Surrogate-model predictions

Task: estimate the ML-HSE06 result for a vacant carbon site beside tellurium replacing a silicon atom in 4H-SiC (remark: shallow levels aren't counted).
Answer: transition level above valence band (-1/-2) 2.99 eV

Q: What does surrogate HSE06 give for the nearest-neighbour configuration of Cu at an interstitial site and interstitial K in rutile SnO2 [P42/mnm]?
A: The charge-neutral pair binding energy is -0.13 eV.

Q: What does ML-HSE06 give for F occupying one O site in the first coordination shell of one Cd atom in place of a host In atom in InGaZnO4 [P2/m] (an ordered alloy)?
A: The fixed-charge binding energy (q = 0) is 0.61 eV.

Task: estimate the ML-HSE06 result for carbon on the yttrium site next to germanium in place of one yttrium atom in bixbyite Y2O3 (remark: shallow levels aren't counted).
Answer: position of the +2/0 level above the VBM 3.33 eV

Task: estimate the ML-HSE06 result for the nearest-neighbour configuration of an extra N atom between lattice sites and Ag on the Ti sublattice in rutile TiO2.
Answer: fixed-charge binding energy (q = +2) 0.82 eV

Task: estimate the ML-HSE06 result for interstitial H next to an extra, interstitial Li atom in SiGe, ordered as zinc blende (the real alloy is random).
Answer: neutral complex dissociation energy 1.69 eV

Q: What does estimated DFT-HSE06 give for I on S's site next to interstitial vanadium (V, which isn't a vacancy) in 2H-MoS2 [P63/mmc]?
A: The binding energy of the complex (neutral defects, positive = bound) is 0.12 eV.

Task: estimate the surrogate HSE06 result for an extra O atom between lattice sites directly beside Ag at a site normally held by In in bixbyite In2O3.
Answer: binding energy (positive if they attract) (Fermi level at the host's own trapped hole's level) 0.47 eV

Task: estimate the ML-r2SCAN result for the +3 state of Cr on interstitial sites in zinc-blende ZnTe.
Answer: migration barrier 0.93 eV

Q: What does surrogate HSE06 give for substitutional W on the La site directly beside a single Y atom replacing La in A-type La2O3?
A: The binding energy for W_La(+2) + Y_La(0) → W_La–Y_La(+2) is 0.22 eV.

Task: estimate the surrogate r2SCAN result for the interstitial Ta atom in the +2 charge state in rhombohedral YOF.
Answer: energy barrier for diffusion (excluding formation) 2.08 eV

Q: What does ML-r2SCAN give for Ta interstitial in the +3 charge state in Sc2O3 (bixbyite)?
A: The migration enthalpy is 2.34 eV.

Task: estimate the ML-predicted HSE06 result for Li on Ga's site next to Te on As's site in zinc-blende GaAs [F-43m].
Answer: binding energy (attraction positive) for Li_Ga(-1) + Te_As(+1) → Li_Ga–Te_As(0) 0.77 eV

Task: estimate the ML-predicted HSE06 result for Be on Hf's site next to interstitial Fe in HfSiO4 [I41/amd].
Answer: binding energy for Be_Hf(-2) + Fe_i(+3) → Be_Hf–Fe_i(+1) 4.6 eV

Q: What does ML-estimated HSE06 give for a C_O substitution paired with a H atom at an interstitial site in MgO [Fm-3m]?
A: The binding energy (positive if they attract) (C_O(-1) + H_i(+1) → C_O–H_i(0)) is 2.61 eV.

Q: What does ML-predicted r2SCAN give for fluorine migration by the vacancy mechanism in Ti [P63/mmc] (hcp, on Ti's site, paired with a vacancy of Ti)?
A: The kinetic barrier to long-range diffusion is 1.23 eV.

Task: estimate the ML-estimated HSE06 result for the nearest-neighbour pair of a single W atom replacing Hf and Ag at a site normally held by Hf in monoclinic HfO2 (remark: shallow levels aren't counted).
Answer: transition level for 0/-1 relative to the VBM 1.57 eV

Q: What does surrogate HSE06 give for a complex of substitutional Al on the W sublattice and As on the W site in bulk 2H-WS2?
A: The binding energy evaluated at mid-gap is -0.4 eV.

Q: What does ML-HSE06 give for Lu occupying one Be site adjacent to a vacant O site in wurtzite BeO (remark: shallow levels aren't counted)?
A: The transition level above valence band (+2/+1) is 3.23 eV.

Task: estimate the ML-predicted HSE06 result for interstitial Be adjacent to interstitial vanadium in 2H-tungsten(IV) selenide.
Answer: pair binding energy (energy cost of separating the pair) for Beᵢ• + vanadiumᵢ× -> (Beᵢ-vanadiumᵢ)• 0.85 eV

Q: What does ML-HSE06 give for Si in place of one Al atom next to Ta substituting for Al in wurtzite AlN [P63mc]?
A: The binding energy (positive if they attract) (between neutral defects) is 1.04 eV.

Q: What does surrogate HSE06 give for a nearest-neighbor pair of a Cr interstitial and a Cl atom at an interstitial site in bulk hexagonal BN?
A: The energy gain upon Cl_i(-1) + Cr_i(0) → Cl_i–Cr_i(-1) is 1.29 eV.

Task: estimate the estimated r2SCAN result for mobile interstitial Ti in charge state +1 in GaN [P63mc] (wurtzite).
Answer: migration barrier 1.57 eV

Task: estimate the surrogate HSE06 result for the As_In-V_P pair in zinc-blende InP [F-43m] (remark: shallow levels aren't counted).
Answer: energy of the 0/-1 transition above the valence band top 1.22 eV